Estimates, from a fitted model

For each compound: ML-estimated formation energy [eV/atom]; ML-estimated atomic volume Ω [Å³]
U0.94Y0.06Sb2: -0.63 26.6
ThBeSe2S: -1.66 22.3
K3NaU2O8: -2.86 16.38
ZnH2UO5: -2.16 11.80
AmAs: -1.46 25.6
UZr2O6: -3.74 12.72
ThSi3: -0.49 18.57
UW: 0.05 19.49
Dy2.9Th0.1Mn5O12: -2.83 11.58
PoS2 (Pmmm, no. 47): -0.05 26.0
ThK3F7: -3.69 17.32
ThNi3: -0.40 15.46
NaPrPoCl6: -1.77 28.0
PaI5: -1.01 43.4
Cl4O10P4Th: -2.46 18.27
UFeSb5: -0.30 23.8